Values estimated by a neural network for materials that may not exist (not first-principles results)

[ML-r²SCAN+rVV10] 37.7TiO2·18.2Al2O3·32.5SiO2·11.7B2O3 glass (remark: a learned potential made the glass): average cation coordination number = 4.25
[ML-r²SCAN+rVV10] amorphous Hf36Al30Zr22Si12 oxide (remark: a learned potential made the glass): average cation coordination number = 5.59
[ML-r²SCAN+rVV10] 79BaO·21GeO2 glass (remark: a learned potential made the glass): average cation coordination number = 5.76
[ML-r²SCAN+rVV10] 52.7Al2O3·30.5HfO2·16.8BaO glass (remark: a learned potential made the glass): average cation coordination number = 5.20
[ML-r²SCAN+rVV10] a-Si–P–Y–O–N (15.3 at.% Si, 12.2 at.% P, 10.7 at.% Y, 30.9 at.% O and 30.9 at.% N) (remark: a learned potential made the glass): average cation coordination number = 4.68
[ML-r²SCAN+rVV10] B0.97Si0.03O0.773N0.494 glass (remark: a learned potential made the glass): average cation coordination number = 3.41
[ML-r²SCAN+rVV10] amorphous Sn49As37Si14 oxide (remark: a learned potential made the glass): average cation coordination number = 4.99
[ML-r²SCAN+rVV10] amorphous B62Si25Y13 oxide (remark: a learned potential made the glass): average cation coordination number = 3.77
[ML-r²SCAN+rVV10] 58TiO2·32ZrO2·10HfO2 glass (remark: a learned potential made the glass): average cation coordination number = 6.09
[ML-r²SCAN+rVV10] 50.4In2O3·37.6ZnO·12SnO2 glass (remark: a learned potential made the glass): average cation coordination number = 5.31
[ML-r²SCAN+rVV10] 77.3SiO2·22.7In2O3 glass (remark: a learned potential made the glass): average cation coordination number = 4.49
[ML-r²SCAN+rVV10] 85.7GeO2·14.3Ga2O3 glass (remark: a learned potential made the glass): average cation coordination number = 4.20